orthorhombic ZnIrSr3 (Pmmn) by ML-DFT-r2SCAN -> plasma energy ħω_p 2.8 eV
monoclinic Rh4IrAl3Sc7Y3 (C2/m) by ML-DFT-r2SCAN -> plasma energy ħω_p 2.1 eV
NiRuZn2 (Fm-3m) by ML-DFT-r2SCAN -> plasma energy ħω_p 5.3 eV
monoclinic Ni4SrP6 (C2/c) by ML-DFT-r2SCAN -> plasma energy ħω_p 2.1 eV
tetragonal Zn4Ni5Co (P4/mmm) by ML-DFT-r2SCAN -> plasma energy ħω_p 5.4 eV
rhombohedral Ti2CO (R3m) by ML-DFT-r2SCAN -> plasma energy ħω_p 2.6 eV
trigonal CoAuCu (P3) by ML-DFT-r2SCAN -> plasma energy ħω_p 5.0 eV
orthorhombic Au3Cu2Ga9Ti6 (Pmn2_1) by ML-DFT-r2SCAN -> plasma energy ħω_p 2.3 eV
ZrNbGeC (P-3m1) by ML-DFT-r2SCAN -> plasma energy ħω_p 4.4 eV
hexagonal Pd4BaB (P6/mmm) by ML-DFT-r2SCAN -> plasma energy ħω_p 3.6 eV
orthorhombic FeTiP2 (Pnma) by ML-DFT-r2SCAN -> plasma energy ħω_p 2.2 eV
Bi17As2 (R3m) by ML-r2SCAN+rVV10 -> plasma energy ħω_p 1.9 eV